Values estimated by a neural network for known or invented materials (not simulated directly):

* Si covered by amorphous Zr₀.₆Si₀.₄O₁.₇₁N₀.₁₉: ML-r²SCAN with hybrid band edges (remark: a learned potential made the glass; this method failed a lab check) conduction band offset (CBO, Zr₀.₆Si₀.₄O₁.₇₁N₀.₁₉ minus Si) 1.36 eV